Wherever a method is named below, the value is a machine-learned estimate of what it would give, not a calculation or measurement. Some random noise has been added.

With exchange and correlation described by ML-HSE06, the defect-pair binding energy (all species neutral, positive for attraction) for the Mo interstitial with the Co interstitial as its nearest neighbour in monoclinic ZrO2 is 0.4 eV.
The neutral-pair binding energy for a pair of adjacent defects in In0.5Ga0.5As, with In and Ga in alternate (001) planes (the real alloy is mostly random) comprising a vacancy on the As sublattice and Sb at a site normally held by As, according to ML-HSE06, is 0.5 eV.
This section concerns the 1NN complex of one O atom in an interstitial position with substitutional H on the O site in tetragonal SrTiO3, whose pair binding energy (neutral charge states, negative if unbound) in ML-HSE06 is about 3.52 eV.
The short answer is that the ML-HSE06 neutral-state binding energy for rutile SnO2 containing interstitial Co and one Si atom in place of a host Sn atom as nearest neighbours is 1.09 eV.
Density functional theory with ML-HSE06 puts the defect-defect binding energy for the nearest-neighbour configuration of a vacancy left by a missing Ga atom and the Ag_i defect in GaSb (remark: all defects neutral) at 2.4 eV.
